Estimated by a model fitted to DFT

At the surrogate HSE06 level, the nearest-neighbour pair of N occupying one O site and the B-on-Al substitution in theta-Al2O3 in C2/m shows a binding energy with pair and constituents neutral of 0.38 eV.
According to ML-predicted HSE06, a nearest-neighbor pair of an extra, interstitial hydrogen atom and substitutional zirconium on the scandium sublattice in cubic Sc2O3 has an energy released by the reaction Zr_Sc(-1) + H_i(-1) → Zr_Sc–H_i(-2) of 0 eV.
According to ML-HSE06, the Sr_Zr-Fe_i complex in HfZrO4 in Pc (an ordered alloy) has a binding energy for all-neutral constituents of 4.81 eV.
At the ML-estimated HSE06 level, the B_Ga-Hf_Ga complex in wurtzite GaN shows a binding energy (positive if they attract) (Fermi level at the valence band's top) of 0.11 eV.
At the ML-estimated HSE06 level, the nearest-neighbour configuration of Na substituting for Hf and a single Li interstitial in monoclinic HfO2 in P21/c shows a Fermi-level-dependent binding energy at the host's own trapped hole's level of 0.11 eV.
According to surrogate HSE06, a nearest-neighbor pair of a Li_i interstitial and a Ti_Ga substitution in InGaZnO4 in P2/m (an ordered alloy) has a neutral-state association energy of -0.3 eV.
At the surrogate HSE06 level, Mg substituting for Si next to the Cu interstitial in quartz (SiO2) in P3221 shows a binding energy (positive if they attract) (Mg_Si(-1) + Cu_i(+1) → Mg_Si–Cu_i(0)) of 2.7 eV.
According to ML-estimated HSE06, a nearest-neighbor pair of an extra, interstitial N atom and Li replacing an Al atom in wurtzite AlN has a neutral binding energy of 3.68 eV.
According to ML-HSE06, substitutional zinc on the tin sublattice beside substitutional tungsten on the tin sublattice in rutile SnO2 in P42/mnm has an energy gain upon W_Sn(+2) + Zn_Sn(0) → W_Sn–Zn_Sn(+2) of 0.64 eV.
At the ML-estimated HSE06 level, the nearest-neighbour configuration of substitutional Si on the Ti site and one Ni atom in an interstitial position in anatase TiO2 shows an energy lowering upon pairing, Si_Ti(0) + Ni_i(+2) → Si_Ti–Ni_i(+2) of 0.38 eV.